{"compound": "non-crystalline Zr0.51Ba0.49O1.51", "method": "ML-r²SCAN+rVV10", "remark": "a learned potential made the glass", "energy of formation from the elements [eV atom⁻¹]": -3.45}
{"compound": "Hf3ZrCo4Ir2Pt6", "space_group": "P4/mmm", "method": "ML-DFT (r2SCAN)", "bulk modulus K [GPa]": 226}
{"compound": "PrN", "space_group": "Fm-3m", "method": "ML-PBEsol with spin–orbit coupling", "resistivity ρ at 300 K [μΩ·cm]": 66}
{"compound": "a-Co8Fe83P9", "method": "ML-DFT (r2SCAN)", "remark": "a learned potential made the glass", "energy of formation from the elements [eV atom⁻¹]": 0.01}
{"compound": "amorphous Al68Te32 oxide", "method": "ML-r²SCAN with HSE06's shift", "remark": "a learned potential made the glass; this method failed a lab check", "estimated E_g (Tauc) [eV]": 4.08}
{"compound": "Mg3Si16Ag10Pb2", "space_group": "Pm", "method": "ML-DFT (r2SCAN)", "estimated band-gap energy [eV]": 0.00}
{"compound": "La3Zn3Al2", "space_group": "Cmcm", "system": "(111) surface plane", "method": "ML-RPBE", "RPBE-calculated carbon adsorption energy ΔE_C* [eV]": 1.85}
{"compound": "K2LiAsO4", "space_group": "Pbca", "system": "(021) surface plane, from the bulk band edges", "method": "ML-DFT (r2SCAN)", "ionization energy [eV]": 5.35}
{"compound": "TiNbCuNi9Rh4", "space_group": "P-4", "method": "ML-DFT (r2SCAN)", "bulk modulus K [GPa]": 225}
{"compound": "C2/c LuNbO4(010) on F-43m InAs(110)", "method": "ML-r²SCAN+rVV10 with HSE06 band edges", "E_v(LuNbO4) - E_v(InAs) [eV]": -3.48}
{"compound": "BiGaCr2S6", "space_group": "P21/m", "method": "ML-DFT (r2SCAN)", "formation energy from the elements [eV atom⁻¹]": -0.83}
{"compound": "Ba2Ge", "space_group": "Pnma", "system": "Li_i, in the growth that favours it most", "method": "ML-r²SCAN with HSE06 band edges", "remark": "further charges may be stable", "formation energy for E_F in the middle of the band gap [eV]": 0.39}
{"compound": "interface of SrZrO3 with K0.5Ag0.5Ta0.5Nb0.5O3, strained to CaHf0.75Ge0.25O3 (001)", "method": "an ML model of a dielectric-dependent hybrid with spin–orbit coupling", "remark": "this method failed a lab check", "E_c(K0.5Ag0.5Ta0.5Nb0.5O3) - E_c(SrZrO3) [eV]": -2.11}
{"compound": "Mg2CoSn8Ir3", "space_group": "Fd-3m", "method": "ML-r²SCAN+rVV10", "remark": "without LO-TO splitting", "top zone-centre optical mode [cm^-1]": 249}
{"compound": "Ba8PtN2", "space_group": "C2/m", "system": "(001) surface plane", "method": "ML-r²SCAN+rVV10", "γ_surf [J m⁻²]": 0.25}
{"compound": "ν-SmBO3", "system": "(010) surface plane, from the bulk band edges", "method": "ML-DFT (r2SCAN)", "remark": "4f levels left out", "ionization energy [eV]": 6.89}